1. ML BiOI contacted by 1T-TaSe2: ML-r2SCAN+rVV10 work per unit area to rigidly separate the interface 0.2 J/m²
2. ML BiOI contacted by AuIn2(111): ML-r2SCAN+rVV10 work per unit area to rigidly separate the interface 0.3 J/m²
3. ML GaTe contacted by Ti(0001): ML-r2SCAN+rVV10 work per unit area to rigidly separate the interface 1.8 J/m²
4. ML ZrS3 contacted by Co(0001): ML-r2SCAN+rVV10 work per unit area to rigidly separate the interface 2.4 J/m²
5. monolayer MoSi2N4 on CoSi2(110): ML-r2SCAN+rVV10 work per unit area to rigidly separate the interface 0.3 J/m²
6. ML HfS2 contacted by Ca2N: ML-r2SCAN+rVV10 work per unit area to rigidly separate the interface 2.1 J/m²
7. ML PtSe2 contacted by Os(10-10): ML-r2SCAN+rVV10 work per unit area to rigidly separate the interface 2.4 J/m²
8. ML PbI2 contacted by TiN(100): ML-r2SCAN+rVV10 work per unit area to rigidly separate the interface 0.4 J/m²